Output of a DFT surrogate:

- CuZn2AlSe4 (I-42m), Na on Cu's site, in the growth that favours it most: ML-r²SCAN with HSE06 band edges (remark: further charges may be stable) formation energy with Fermi level at valence band top (charge +2) 1.59 eV
- InGeSe₃ (P3̄1m), vacancy on the selenium sublattice, Δμ at the growth limit of lowest defect ΔHf: ML-r²SCAN+rVV10 with HSE06 band edges (remark: further charges may be stable) formation energy with Fermi level at valence band top (charge +2) 0.37 eV
- HgZn3S4 (P-43m), interstitial S, in the growth that favours it most: ML-r²SCAN+rVV10 with HSE06 band edges (remark: further charges may be stable) formation energy with Fermi level at valence band top (charge +2) 1.22 eV
- CsScSeS (R3m), vacancy on the scandium sublattice, Δμ at the growth limit of lowest defect ΔHf: ML-r²SCAN+rVV10 with HSE06 band edges (remark: further charges may be stable) formation energy with Fermi level at valence band top (charge +2) 1.83 eV
- Li₂Ag₂Sb₂Te₃S₃ (P1̄), sulfur interstitial, Δμ at the growth limit of lowest defect ΔHf: ML-r²SCAN+rVV10 with HSE06 band edges (remark: further charges may be stable) formation energy with Fermi level at valence band top (charge +2) 0.78 eV
- carlfriesite (CaTe₃O₈), substitutional nitrogen impurity at the oxygen site, Δμ at the growth limit of lowest defect ΔHf: ML-r²SCAN with HSE06 band edges (remark: further charges may be stable) formation energy with Fermi level at valence band top (charge +2) 2.39 eV
- CdGa₄As₄S (R3m), vacancy on the cadmium sublattice, Δμ at the growth limit of lowest defect ΔHf: ML-r²SCAN+rVV10 with HSE06 band edges (remark: further charges may be stable) formation energy with Fermi level at valence band top (charge +2) 2.17 eV
- CoGeTe (Pbca), substitutional chromium impurity at the tellurium site, Δμ at the growth limit of lowest defect ΔHf: ML-r²SCAN with HSE06 band edges (remark: further charges may be stable) formation energy with Fermi level at valence band top (charge +2) 2.42 eV
- In₂TeO₆ (P321), substitutional nitrogen impurity at the oxygen site, Δμ at the growth limit of lowest defect ΔHf: ML-r²SCAN with HSE06 band edges (remark: further charges may be stable) formation energy with Fermi level at valence band top (charge +2) 1.52 eV
- Tl₂CeAcS₄ (P2/m), vacancy on the sulfur sublattice, Δμ at the growth limit of lowest defect ΔHf: ML-r²SCAN+rVV10 with HSE06 band edges (remark: further charges may be stable) formation energy with Fermi level at valence band top (charge +2) 0.08 eV
- Ba₂GaSiN (P2₁/m), silicon-on-nitrogen antisite defect, Δμ at the growth limit of lowest defect ΔHf: ML-r²SCAN+rVV10 with HSE06 band edges (remark: further charges may be stable) formation energy with Fermi level at valence band top (charge +2) 2.39 eV
- BaTe₄O₈(PO₄)₂ (I4̄2m), vacancy on the oxygen sublattice, Δμ at the growth limit of lowest defect ΔHf: ML-r²SCAN with HSE06 band edges (remark: further charges may be stable) formation energy with Fermi level at valence band top (charge +2) -2.59 eV
- WO₃ (P2₁/c), oxygen interstitial, Δμ at the growth limit of lowest defect ΔHf: ML-r²SCAN with HSE06 band edges (remark: further charges may be stable) formation energy with Fermi level at valence band top (charge +2) -0.05 eV
- Y₂O₃ (P3̄m1), substitutional vanadium impurity at the yttrium site, Δμ at the growth limit of lowest defect ΔHf: ML-r²SCAN with HSE06 band edges (remark: further charges may be stable) formation energy with Fermi level at valence band top (charge +2) -3.81 eV
- Ag₂ZnGeS₄ (P1), vacancy on the germanium sublattice, Δμ at the growth limit of lowest defect ΔHf: ML-r²SCAN with HSE06 band edges (remark: further charges may be stable) formation energy with Fermi level at valence band top (charge +2) 0.93 eV
- Mg₆SeTe₅ (C2/m), vacancy on the magnesium sublattice, Δμ at the growth limit of lowest defect ΔHf: ML-r²SCAN with HSE06 band edges (remark: further charges may be stable) formation energy with Fermi level at valence band top (charge +2) 1.51 eV